| Formula | Symmetry | Case | Functional | Remark | Formation energy with Fermi level in mid gap [eV] |
|---|---|---|---|---|---|
| CaSb$_{2}$Ta$_{2}$O$_{9}$ | Cmc2$_{1}$ | vacancy on the O sublattice (V$_{O}$), in the growth limit that most favours this defect | ML-r²SCAN with HSE06 band edges | further charges may be stable | 1.08 |